Estimated by a model fitted to DFT

Calculations on Fe at a site normally held by Zn and the Fe_Zn substitutional defect on neighbouring sites in crystalline InGaZnO4, with Ga and Zn ordered in rows with estimated HSE06 yield a binding energy (positive if they attract) (Fe_Zn(+1) + Fe_Zn(+1) → Fe_Zn–Fe_Zn(+2)) of -0.2 eV.

With ML-predicted HSE06, we obtain for the 1NN complex of Hf at a site normally held by Mg with Li occupying one Mg site in rock-salt MgO a binding energy (positive if they attract) (Fermi level at the valence band's top) of 0.61 eV.

With surrogate HSE06, we obtain for a Se interstitial beside Sc in place of one Zn atom in cubic ZnSe a binding energy (positive if they attract) (Fermi level at the valence band's top) of -0.23 eV.

With ML-predicted HSE06, we obtain for one F atom in place of a host O atom immediately neighbouring one S atom in place of a host O atom in rutile SnO2 a binding energy (attraction positive) for F_O(+1) + S_O(0) → F_O–S_O(+1) of 0.25 eV.